Crystal  Symmetry  Theory  Static relative permittivity
ScAsS3  Cmc21  ML-r²SCAN and r²SCAN+rVV10  23.3
rhombohedral AgGaGeO$_4$  R3c, rhombohedral  ML-DFT-r2SCAN  5.30
orthorhombic Ta$_2$O$_5$  C222$_1$, orthorhombic  ML-r²SCAN+U  31.7
monoclinic Sr$_2$Si$_3$O$_8$  P2$_1$/c, monoclinic  ML-r²SCANh  7.2
tetragonal Be$_2$CO$_4$  I-42d, tetragonal  ML-DFT-r2SCAN  6.21
tetragonal SrClF  P4/nmm, tetragonal  ML-DFT-r2SCAN  8.0
TaMnIrAl  F-43m  ML-DFT-r2SCAN  45.7
Sc2Cu2InSb  I-42d  ML-DFT-r2SCAN  23.9